# Machine-learning estimates for materials that may not exist (not calculations)

crystal & space group & theory & estimated band gap [eV] \\
\hline
MgGaP3N4 & P-421m & ML-HSE06 hybrid DFT & 2.66 \\
TaCu$_2$Te$_4$ & C2/m, #12 & ML-HSE06 hybrid DFT & 0.00 \\